Approximate values from a learned model for known or invented materials (not simulated directly)

ML-r²SCAN gives BaLaTi3Sb (P3m1, No. 156) an interband ε2 at 1 eV of 31.